Surrogate-model predictions

Ra(100)/cubic C(100) interface by surrogate r2SCAN+rVV10 (remark: this method failed a lab check: work of separation) → W_sep 2.06 J/m2
SrBi2O4(100)/Ba2SnO4(001) interface by surrogate r2SCAN+rVV10 → W_sep 0.35 J/m2
La(111) on a wolframite-structured MgWO4(010) substrate by surrogate r2SCAN+rVV10 (remark: this method failed a lab check: a work of adhesion's change between two substrates) → W_sep 1.25 J/m2
Fm-3m HoS(100) on P-421c Pd4S(001) by surrogate r2SCAN+rVV10 → W_sep 2.53 J/m2